Values estimated by a neural network.

| Compound | Symmetry | Theory | Effective mass (holes) [m0] |
|---|---|---|---|
| monoclinic KNaLa2Br8 (potassium sodium lanthanum bromide) | P2/m | ML-r2SCAN+rVV10 | 4.9 |